formula	space group	functional	AU
Pt4CuZn5	P4/mmm, tetragonal	ML-r²SCAN	1.0
C6H18Cl4N2Pb	P2_1/c, monoclinic	ML-r2SCAN+rVV10	1.4